ScCu₅Ga₇(152) slab in Imm2 by an ML model of the study of adsorption in HSE06+D4 (starting from r²SCAN's structures) → E_ads(S) from HSE06+D4 -1.87 eV